triclinic CuZn₃InS₅ (space group P1), aluminum on the zinc site (Al_Zn) by ML-HSE06 (remark: further charges may be stable) → donor level (+/0) above Ev 2.2 eV
hexagonal SrBaTeS (space group P6₃mc) by ML-r2SCAN+rVV10 → compression modulus 39 GPa
rhombohedral Ba₃Tb₄O₉ (space group R32), (011̄2) surface plane by ML-r²SCAN → surface energy σ 0.9 J/m2
Si₃N₄(101̄0) (β-silicon nitride structure) with a Ga(010) overlayer by ML-r2SCAN+rVV10 with HSE06 band edges → Schottky barrier Φn 3.3 eV
rhombohedral V₃Sn₃Rh₂Se₁₂ (space group R3m) by ML-r²SCAN → estimated electronic band gap 0.0 eV
Hf3GeO8 (space group P-43m), Mg on Ge's site by ML-r2SCAN with HSE06 band edges (remark: further charges may be stable) → donor level (+/0) above Ev 0.9 eV
Sc2CoPtC (space group I4mm) by ML-PBEsol+SOC → ρ(300 K) 24 μΩ-cm
crystalline Ta3La on amorphous ZrO2 by ML-r²SCAN (remark: a learned potential made the glass; this method failed a lab check) → effective work function 3.5 eV